{"formula": "AgIn3Sb2Se2", "sg": "P-4m2", "xc": "ML-r²SCAN+rVV10", "vibrational free energy at 600 K [meV per atom]": -227}
{"formula": "Ca2PdB2O7", "sg": "P-421m", "xc": "ML-r2SCAN", "vibrational free energy at 600 K [meV per atom]": -1}